# Learned estimates of DFT results for materials that may not exist (not calculations)

1. Ba7Mn4O15 (P21/c): ML-r2SCAN+U and HSE06 ionic dielectric constant 14.5
2. LaTeBr (Pnma), at 300 K: ML-r2SCAN+rVV10 percentage of κ_lat carried by phonon coherences 6.2
3. Zn4Sb5I3O18 (C2/c): ML-r2SCAN+U shifted to the HSE06 gap birefringence at a wavelength of 589 nm 0.163
4. Ra2CuGe2O7 (P-421m): ML-r2SCAN and HSE06 max. piezo charge constant d (shear mode) 7.7 pC/N
5. La2Cu3AgGe3Pd (Cmc21): ML-r²SCAN ε″ (interband, 2 eV) 13.8
6. Sr2CaIn4Pd2Au (P4mm): ML-r²SCAN lightness in the CIE L*a*b* color space 85.5
7. Ca6Y3Nb7W2O34 (P-1), (110) slab: ML-r²SCAN predicted surface band gap 3.10 eV
8. Li2CdNiS3F30 (Pm): ML-r2SCAN + spin-orbit coupling valence-band spin splitting Δ_v 0.01 meV